Estimates, from a fitted model

For each compound: ML-estimated dielectric constant; ML-estimated volume per atom V₀ [Å³]; ML-estimated heat of formation [eV atom⁻¹]; ML-estimated band gap [eV]
RbNbGeO5 is 22.1, 15.2, -2.44, 3.74
PbSn0.59Ir0.41S3 is 38.1, 23, -0.48, 0.95
EuY2O4 is 16.8, 14.8, -3.76, 2.74
NaCaVTe4 (#63) is 14.1, 31, -0.85, 0.67
Sr2LaSbO6 is 17.8, 14.9, -2.96, 4.04
Mn2Al2GeO8 is 10.7, 10.7, -2.59, 2.81
Na2TlFe2F9 is 9.0, 14.2, -2.62, 3.22
Fe2CN2O2 is 10.4, 11.9, -0.70, 1.75
Zn0.81Al2Cu0.19O4 (#227) is 8.8, 9.4, -2.99, 3.75
Ba10LuTaGa4O20 is 16.4, 16.8, -2.98, 4.32
RbYTe3O8 is 16.9, 17.4, -1.86, 3.51
PbTi0.08Hf0.92O3 is 116, 14.1, -2.72, 3.65
Al0.93B0.07N is 9.6, 10.2, -1.59, 5.90
LiGd6InGe6O23 is 12.5, 13.3, -2.81, 5.18
BaSO3 is 9.5, 16.1, -2.48, 5.89
Na1.14Ag0.86MoO4 is 8.0, 14.1, -1.74, 3.39